amorphous (HfO2)0.711(SiO2)0.196(ZrO2)0.062(Al2O3)0.031 | ML-r2SCAN+rVV10 (remark: a learned potential made the glass) | gravimetric density 7.55 g cm⁻³
amorphous (SiO2)0.795(Ta2O5)0.127(P2O5)0.078 | ML-r2SCAN+rVV10 (remark: a learned potential made the glass) | Young's modulus 65 GPa
Fe(110)–C40-type TaSi2(0001) interface | ML-r2SCAN+rVV10 (remark: this method failed a lab check) | work of separation 4.77 J/m^2
amorphous Si42Al40Y18 oxide | ML-r2SCAN+rVV10 (remark: a learned potential made the glass) | Young's modulus 97 GPa
AgV(SO4)2 (space group C2/m) | ML-HSE06 | high-frequency dielectric constant ε∞ 2.94
V10Ge6C (space group P-31m) | ML-r²SCAN | ħω_p 2.32 eV
I4/mmm Ca2ZnN2(001) on F-43m InP(111)B | ML-r2SCAN+rVV10 with HSE06 band edges | valence band step from InP to Ca2ZnN2 0.38 eV
LaCuIn6 (space group P4/mmm), (110) slab | ML-r²SCAN | work function 3.96 eV
P3ZnIn (space group P2_1/m) | ML-r²SCAN | E_f -0.23 eV atom⁻¹
Ba2CuO2I (space group R-3m), (10-14) slab | ML-r²SCAN | VBM depth below vacuum 3.79 eV
Ru3Ir on amorphous ZrO2 | ML-r²SCAN (remark: a learned potential made the glass) | ideal work of separation with unrelaxed surfaces 2.13 J/m^2
Sr2Pd2Ni (space group Fdd2), vacancy-mediated strontium self-diffusion, path: the easiest | ML-r2SCAN on a learned potential's paths | barrier height for migration 0.55 eV
YZnAl (space group Pnma), Al and Zn on each other's sites, charge: 0 | ML-r²SCAN | energy required to interchange two atoms on nearby lattice sites 0.21 eV
Ta3W2B5 (space group C2/c) | ML-r²SCAN | modulus of rigidity 216 GPa
amorphous (Ta2O5)0.458(BaO)0.473(Nb2O5)0.069 | ML-r2SCAN+rVV10 (remark: a learned potential made the glass) | Young's modulus 63 GPa
CaIBr (space group P4/mmm) | ML-r2SCAN+rVV10 (remark: without LO-TO splitting) | highest phonon wavenumber at q = 0 (without LO–TO splitting) 201 cm-1
fcc Co(110) on an orthorhombic Rb2PtS2(011) substrate | ML-r2SCAN+rVV10 with HSE06 band edges (remark: this method failed a lab check) | n-type SBH 0.59 eV
sinoite (Si2N2O), phosphorus substituting for silicon | ML-PBE0 (remark: further charges may be stable) | (+1/0) defect level above the top of the valence band 5.38 eV
WIrPt6 (space group C2/m) | ML-r²SCAN | E_f -0.16 eV atom⁻¹
PdPb2 in contact with Ga2AsSb(110) | ML-r²SCAN | interfacial energy 0.48 J/m^2
KDyS2 (space group R-3m), vanadium substituting for dysprosium | ML-DD-RSH-CAM (remark: further charges may be stable; 4f levels left out) | (0/-1) defect level above the top of the valence band 2.10 eV
CuSiS3 (space group Pnma) | ML-r2SCAN+U+rVV10 | modulus of rigidity 16.9 GPa
Sn4PdSe3 (space group Cmcm) | ML-r2SCAN+rVV10 | modulus of rigidity 21.4 GPa
tetragonal CuInS2(110)/zinc-blende BeTe(110) junction | ML-r2SCAN+rVV10 (remark: this method failed a lab check) | work of separation 1.23 J/m^2
LaAlxSc1−xO3 (x = 0.75)/LaxBi1−xAlO3 (x = 0.5) heterojunction, strained to LaAl0.75Sc0.25O3 (001) | an ML model of a dielectric-dependent hybrid+SOC (remark: this method failed a lab check) | valence band step from La0.5Bi0.5AlO3 to LaAl0.75Sc0.25O3 -0.26 eV
Ge2TaO6 (space group Pc), O migration by the vacancy mechanism, charge: -2, path: the easiest | ML-r2SCAN on a learned potential's paths | barrier height for migration 0.89 eV
Mg (space group R-3m), dilute Fe solute | ML-r2SCAN+rVV10 | heat of solution with respect to the pure elemental solute 1.09 eV
GeAsP (space group Ama2), (120) slab | ML-RPBE | *CO adsorption energy ΔE from RPBE -0.13 eV
GaAs1−xSbx (x = 0.5)/ZnxMg1−xTe (x = 0.375) heterojunction, strained to InAs (001) | ML-HSE06+SOC (remark: this method failed a lab check) | conduction band step from GaAs0.5Sb0.5 to Zn0.375Mg0.625Te 1.14 eV
PdCu4Ga4 (space group I4/mmm) | ML-r²SCAN | ħω_p 7.20 eV
MgZnS2 (space group Pmc2_1), nickel substituting for magnesium | ML-HSE06 (remark: further charges may be stable) | (+1/0) defect level above the top of the valence band 0.33 eV
bilayer NbIrTe4 | ML-r2SCAN+rVV10 (remark: this method failed a lab check) | work of separation 0.364 J/m^2